Q: What does ML-DFT-r2SCAN give for Ga3Mg [R32, #155]?
A: The visible light transmittance of a 10 nm film is 10.2 %.

Q: What does ML-DFT-r2SCAN give for Mg2AuSn2 [Cmmm, #65]?
A: The visible light transmittance of a 10 nm film is 21.7 %.

Task: estimate the ML-DFT-r2SCAN result for Y6NiPt [Pmc2_1, #26].
Answer: visible light transmittance of a 10 nm film 27.9 %

Q: What does ML-DFT-r2SCAN give for ScIn3 [Pm-3m]?
A: The visible light transmittance of a 10 nm film is 17.0 %.

Task: estimate the ML-DFT-r2SCAN result for Sr2PdSb3 [P4bm, #100].
Answer: visible light transmittance of a 10 nm film 45.2 %

Task: estimate the ML-DFT-r2SCAN result for Y3Pd7Si4 [C2/m].
Answer: visible light transmittance of a 10 nm film 28.1 %

Q: What does ML-DFT-r2SCAN give for Ag3Zn2Tl [P4/mmm, #123]?
A: The visible light transmittance of a 10 nm film is 22.9 %.

Q: What does ML-DFT-r2SCAN give for Ca2AuAg3Al4 [P-4m2, #115]?
A: The visible light transmittance of a 10 nm film is 35.3 %.